Machine-learning estimates

formula & space group & functional & remark & result \\
\hline
RaCo2(PO4)2·H2O & C2, no. 5 & ML-HSE06 & - & ε_inf 2.9 \\
WPt3 & Pmmn, no. 59 & ML-r2SCAN & - & shear modulus of elasticity 114 GPa \\
Cu(111) contact to ML GeS & - & ML-r2SCAN+rVV10 with HSE06 band edges & this method failed a lab check & Schottky barrier Φn 1.0 eV \\
K3TlBr6 & P21/c & ML-r2SCAN+rVV10 & - & hole eff. mass 8 m0 \\